At the ML-r2SCAN+U level, BaMo4O12 (space group No. 229) shows a net spin moment of 0.000 μ_B/atom.
At the ML-DFT (r2SCAN) level, SmNi2Ga2 (space group I4/mmm) (remark: 4f moments left out) shows a net spin moment of 0.000 μ_B/atom.